{"formula": "Pnnm PtO2(010) on R-3c Al2O3(11-23)", "xc": "ML-r2SCAN+rVV10 with HSE06 band edges", "valence offset (film less substrate) [eV]": 1.01}
{"formula": "amorphous zirconium-nickel-copper-boron (43 at.% Zr, 17 at.% Ni, 15 at.% Cu and 25 at.% B)", "xc": "ML-DFT-r2SCAN", "remark": "a learned potential made the glass", "formation energy [eV/atom]": -0.30}
{"formula": "F-43m ZnSe(110)/Fm-3m PbS(110) heterojunction, fit 2", "xc": "ML-r2SCAN+rVV10 with HSE06 band edges", "valence offset (film less substrate) [eV]": -0.60}
{"formula": "Cr(110)/Sr-terminated SrMoO3(001) stack", "xc": "ML-r2SCAN+rVV10", "remark": "this method failed a lab check", "work of separation [J/m²]": 1.37}
{"formula": "β-Al0.75In0.25GaO3/β-Al0.5Ga1.5O3 on β-Al0.25In0.25Ga1.5O3(010)", "xc": "an ML model of a dielectric-dependent hybrid + SOC", "remark": "this method failed a lab check", "electron barrier from the first layer into the second [eV]": -0.06}
{"formula": "Pd(001)/W2B(101) stack", "xc": "ML-r2SCAN+rVV10", "remark": "this method failed a lab check", "work of separation [J/m²]": 5.04}
{"formula": "non-crystalline Sn19.5Al10.9Zn7.1O62.5", "xc": "ML-r2SCAN+rVV10", "remark": "a learned potential made the glass", "formation energy [eV/atom]": -2.12}
{"formula": "non-crystalline Si17.4Y12.5Al7.9O56N6.2", "xc": "ML-r2SCAN with HSE06's shift", "remark": "a learned potential made the glass; this method failed a lab check", "estimated Tauc gap [eV]": 5.52}